Ta2O5-TiO2 glass (molar ratio 92.3:7.7) by ML-r²SCAN+rVV10 (remark: a learned potential made the glass) → gravimetric density 7.37 g/cm³
Co40Fe34W15Ta11 glass by ML-r²SCAN (remark: a learned potential made the glass) → gravimetric density 11.82 g/cm³
S50Sb35As15 glass by ML-r²SCAN+rVV10 (remark: a learned potential made the glass) → gravimetric density 4.17 g/cm³
Al2O3-Li2O-SiO2 glass (molar ratio 51.3:22.6:26.1) by ML-r²SCAN+rVV10 (remark: a learned potential made the glass) → gravimetric density 2.72 g/cm³